A fitted model's guesses for materials that may not exist (not calculations)

ML-DFT-r2SCAN predicts that CuF₄Rb₂ (No. 139) has a bulk modulus B_0 of 41.2 GPa. ML-DFT-HSE06 gives Fe_Sn in Ag₂CdS₄Sn (No. 82) (remark: further charges may be stable) a transition level ε(0/+) measured from the VBM of 0.01 eV. ML-DFT-r2SCAN predicts that O₆SnSr₂Zr (No. 225) (temperature: 300 K) has a lattice thermal conductivity without isotope scattering of 4.2 W m⁻¹ K⁻¹. ML-DFT-r2SCAN gives Ag₇In₇SSc₂Se₁₅ (No. 71) a plasma frequency of 2.04 eV.